Estimates for ideal, clean interfaces

a film of zirconium tritelluride (101̄) on tantalum nitride (101̄0) [P6̄m2] was studied in ML-estimated r2SCAN+rVV10, where its work of separation equals 0.54 J/m^2.

Within ML-estimated r2SCAN+rVV10, the V-terminated vanadium aluminum carbide (0001) (211 MAX type)/platinum(001) interface (remark: this method has passed no lab check, and failed one on pairs that react) is found to have a work of separation of 6.11 J/m^2.

Within ML-estimated r2SCAN+rVV10, a film of hexagonal molybdenum disulfide (0001) on tetragonal lead titanate (100) is found to have a work of separation of 0.57 J/m^2.

Within ML-estimated r2SCAN+rVV10, a film of pentatungsten trisilicide (101) on hexagonal yttrium disilicide (101̄1) is found to have a work of separation of 2.9 J/m^2.